Properties predicted by machine learning for real and hypothetical materials:

FeB-type LaCu by ML-r2SCAN → ρ(300 K) 86 μΩ·cm
PtRe4O12 in Im-3m by ML-r2SCAN → ρ(300 K) 8.8 μΩ·cm
tetragonal Hf1 Sc1 Th2 in #141 by ML-r2SCAN → ρ(300 K) 52 μΩ·cm
hexagonal Ni5 Sn1 Zn5 in #187 by ML-r2SCAN → ρ(300 K) 11.8 μΩ·cm
NbCoNiZn in F-43m by ML-r2SCAN → ρ(300 K) 44.5 μΩ·cm
Sn3Pd7WSe21 in R-3 by ML-r2SCAN → ρ(300 K) 129 μΩ·cm
HfPaN in C2/c by ML-PBEsol with spin–orbit coupling → ρ(300 K) 50 μΩ·cm
orthorhombic Fe2 Ni3 in #63 by ML-PBEsol with spin–orbit coupling → ρ(300 K) 3.34 μΩ·cm
Ba4FeSn2As in P4mm by ML-PBEsol with spin–orbit coupling → ρ(300 K) 151 μΩ·cm
rhombohedral Co1 Hf4 Pd1 V6 in #166 by ML-r2SCAN → ρ(300 K) 68 μΩ·cm
tetragonal Be1 Se4 Y5 in #87 by ML-r2SCAN → ρ(300 K) 43.7 μΩ·cm
orthorhombic Al2 Sn2 Sr3 in #71 by ML-r2SCAN → ρ(300 K) 65 μΩ·cm
hexagonal B1 Sc2 Si1 Te1 in #187 by ML-PBEsol → ρ(300 K) 20.5 μΩ·cm
VMg2 in P6/mmm by ML-r2SCAN → ρ(300 K) 27.4 μΩ·cm
TiPt6Ga in P4/mmm by ML-r2SCAN → ρ(300 K) 26.4 μΩ·cm
YLaNi in C2/m by ML-r2SCAN → ρ(300 K) 94 μΩ·cm